# A fitted model's guesses for materials that may not exist (not first-principles results)

bilayer NiSbSe3 was studied in ML-r2SCAN+rVV10 (remark: this method failed a lab check), where its work of separation equals 0.377 J/m².
Within ML-r2SCAN+rVV10, 2L-La2GeBr2 (remark: this method failed a lab check) is found to have a work of separation of 0.204 J/m².
2L-Pd3Pb2Te2 was studied in ML-r2SCAN+rVV10 (remark: this method failed a lab check), where its work of separation equals 0.572 J/m².
Within ML-r2SCAN+rVV10, 2L-MgHCl (remark: this method failed a lab check) is found to have a work of separation of 0.262 J/m².